Estimates for ideal, clean interfaces

ML-predicted r2SCAN+rVV10 gives LaS(100)/HoTe(100) a W_sep of 1.31 J m⁻².
ML-predicted r2SCAN+rVV10 gives NbB(010)/Al(100) a W_sep of 3.7 J m⁻².